Estimated by a model fitted to DFT

Formula, Space group, System, Theory, Remark, Result
bixbyite In2O3, -, extra Mn atom between lattice sites with the O interstitial as its nearest neighbour, ML-predicted HSE06, shallow levels aren't counted, energy of the +3/+2 transition above the valence band top 1.07 eV
diamond cubic Si, -, "complex of the Si vacancy and an extra, interstitial N atom", ML-HSE06, -, binding energy (positive if they attract) (v_Si(-1) + N_i(0) → v_Si–N_i(-1)) 2.76 eV
zinc-blende CdTe, F-43m, one C atom in an interstitial position and the Te vacancy on neighbouring sites, estimated HSE06, -, binding energy for E_F pinned at mid-gap 0.78 eV
monoclinic ZrO2, -, As on O's site next to Ca on Zr's site, surrogate HSE06, -, fixed-charge binding energy (q = -3) -0.34 eV
ZrSiO4, I41/amd, "C_O + V_O complex, q = 0, zircon-type", estimated r2SCAN, -, migration barrier 2.26 eV
HfO2, Pca21, nearest-neighbour pair of one Fe atom in place of a host Hf atom and the F interstitial, estimated HSE06, -, binding energy of the neutral pair 0.59 eV
alpha-Al2O3, R-3c, Fe on Al's site next to Si on O's site, estimated HSE06, shallow levels aren't counted, (+3/+2) level measured from the valence band maximum 2.73 eV
zinc-blende GaAs, F-43m, O_As substitutional defect paired with O on the As sublattice at nearest-neighbour distance, ML-predicted HSE06, -, binding energy (positive if they attract) (O_As(-1) + O_As(+1) → O_As–O_As(0)) 1.15 eV
ZnS, -, "interstitially diffusing Sn in the +1 charge state, zinc-blende", ML-predicted r2SCAN, -, rate-limiting migration barrier 0.81 eV
α-quartz GeO2, -, nearest-neighbour configuration of a single P atom replacing Ge and the Zn_Ge substitutional defect, surrogate HSE06, -, stabilization energy of the pair in P_Ge(+1) + Zn_Ge(-2) → P_Ge–Zn_Ge(-1) 1.82 eV
diamond-cubic Ge, Fd-3m, In substituting for Ge in the first coordination shell of an interstitial Cr atom, ML-HSE06, shallow levels aren't counted, ε(+1/0) referenced to the valence band edge 0.41 eV
"crystalline InGaZnO4, with Ga and Zn ordered in rows", -, Ta at an In site beside substitutional Li on the Ga sublattice, estimated HSE06, shallow levels aren't counted, transition level above valence band (+2/+1) 0.17 eV